Rough figures, taken from calculations and perturbed at random

β-Ga2O3, interstitial O immediately neighbouring the S-on-O substitution by approximate HSE06 (remark: S_O–O_i(+2) has rearranged away from the named sites) → binding energy (positive if they attract) (S_O(+2) + O_i(0) → S_O–O_i(+2)) 2.64 eV
bulk hexagonal BN, vacancy on the B sublattice adjacent to C substituting for B by approximate HSE06 (remark: v_B can rearrange into a lower defect) → association energy for C_B(0) + v_B(-1) → C_B–v_B(-1) 2.6 eV
rock-salt MgO, single B atom replacing Mg as a nearest neighbour of B at a site normally held by Mg by approximate HSE06 → binding energy at E_F = mid-gap 0.57 eV
2H-WSe2 [P63/mmc], 1NN complex of a vacancy on the Se sublattice with a vacancy left by a missing W atom by approximate HSE06 (remark: the host may rearrange around v_Se–v_W(-2)) → association energy for v_Se(0) + v_W(-2) → v_Se–v_W(-2) 1.66 eV
HfZrO4 [Pc], F in place of one O atom paired with substitutional N on the O sublattice, an ordered alloy by approximate HSE06 → energy gain upon F_O(+1) + N_O(-1) → F_O–N_O(0) 0.21 eV
hexagonal La2O3 [P-3m1], nitrogen at an oxygen site paired with yttrium in place of one lanthanum atom by approximate HSE06 → binding energy (positive if they attract) (N_O(0) + Y_La(0) → N_O–Y_La(0)) 0.06 eV
germanium, complex of B at a site normally held by Ge and one Al atom in place of a host Ge atom at nearest-neighbour separation by approximate HSE06 → neutral complex dissociation energy -0.2 eV
diamond, O on C's site next to P on C's site by approximate HSE06 → binding energy of the neutral pair 3.91 eV
sinoite (Si2N2O), P_Si substitution beside F substituting for O by approximate HSE06 → energy gain upon F_O(+1) + P_Si(+1) → F_O–P_Si(+2) -1.16 eV
wurtzite GaN [P63mc], F on N's site next to Mg on Ga's site by approximate HSE06 → association energy for F_N(+2) + Mg_Ga(-1) → F_N–Mg_Ga(+1) 1.8 eV
alpha-Al2O3 [R-3c], Hf at a site normally held by Al as a nearest neighbour of H at an interstitial site by approximate HSE06 → binding energy for Hf_Al(0) + H_i(-1) → Hf_Al–H_i(-1) 1.84 eV
hafnon (HfSiO4), F_O-V_Hf pair by approximate HSE06 (remark: the host may rearrange around F_O–v_Hf(+2); a lower state of F_O–v_Hf(+2) may be missing; the host may rearrange around v_Hf(+1)) → binding energy of the pair in charge state +2 0.89 eV
bulk 2H-WS2, N_S substitutional defect with a single Nb atom replacing W as its nearest neighbour by approximate HSE06 → binding energy (positive if they attract) (Fermi level at mid-gap) -0.52 eV
alpha-quartz SiO2 [P3221], extra K atom between lattice sites as a nearest neighbour of substitutional Ge on the Si site by approximate HSE06 → E_B (neutral) 2.06 eV
3C-SiC [F-43m], N-on-C substitution immediately neighbouring P on the Si sublattice by approximate HSE06 → binding energy (positive if they attract) (N_C(+1) + P_Si(+1) + 2 e⁻ → N_C–P_Si(0)) -0.84 eV
silicon, Au on the Si site next to substitutional C on the Si sublattice by approximate HSE06 → binding energy (positive if they attract) (Au_Si(0) + C_Si(0) → Au_Si–C_Si(0)) 0.6 eV
zinc-blende SiGe, O at an interstitial site as a nearest neighbour of the P_Ge substitutional defect, an ordered alloy by approximate HSE06 → binding energy evaluated at the conduction band's bottom 0.74 eV
3C-GaP, complex of the Si_Ga substitutional defect and an interstitial H atom at nearest-neighbour separation by approximate HSE06 → energy released by the reaction Si_Ga(+1) + H_i(-1) → Si_Ga–H_i(0) 0.66 eV
monoclinic HfO2, complex of Mg at a Hf site and N replacing an O atom by approximate HSE06 → neutral complex dissociation energy 3.02 eV
β-Si3N4, substitutional Mg on the Si site next to a single Ti atom replacing Si by approximate HSE06 → stabilization energy of the pair in Mg_Si(-1) + Ti_Si(0) → Mg_Si–Ti_Si(-1) 0.13 eV
zinc-blende GaAs [F-43m], O on As's site next to a vacancy of As by approximate HSE06 (remark: O_As–v_As(-2) can rearrange into a lower defect; the host may rearrange around O_As–v_As(-2); O_As–v_As can rearrange into a lower defect; the host may rearrange around O_As(-1); v_As can rearrange into a lower defect) → binding energy evaluated at the conduction band's bottom 0.38 eV
zinc-blende ZnTe, Al on Zn's site next to interstitial H by approximate HSE06 → neutral-state association energy 2.36 eV
monoclinic ZrO2, silicon atom occupying a zirconium site beside hafnium in place of one zirconium atom by approximate HSE06 → binding energy (Fermi level at mid-gap) -0.24 eV
wurtzite AlN, Ge on Al's site next to Li on Al's site by approximate HSE06 → binding energy (attraction positive) for Ge_Al(+1) + Li_Al(0) → Ge_Al–Li_Al(+1) 0.33 eV
bixbyite In2O3, complex of substitutional Sn on the In sublattice and an O interstitial by approximate HSE06 → pair binding energy (Sn_In(+1) + O_i(0) → Sn_In–O_i(+1)) 0.07 eV
argutite (GeO2), nearest-neighbor pair of a vacant O site and F at an O site by approximate HSE06 → binding energy (positive if they attract) (F_O(+1) + v_O(+2) → F_O–v_O(+3)) -0.58 eV
litharge-type SnO, extra, interstitial H atom paired with a H atom at an interstitial site by approximate HSE06 → binding energy (positive if they attract) (between neutral defects) 1 eV
zinc-blende InP, nearest-neighbor pair of a H atom at an interstitial site and Be on the In site by approximate HSE06 → binding energy (positive if they attract) (Be_In(-1) + H_i(+1) → Be_In–H_i(0)) 0.88 eV
rutile TiO2, complex of the Ga_Ti substitutional defect and one Al atom in place of a host Ti atom at nearest-neighbour separation by approximate HSE06 (remark: sensitive to the host's soft mode) → charge-conserving binding energy for Al_Ti(+1) + Ga_Ti(-1) → Al_Ti–Ga_Ti(0) 0.4 eV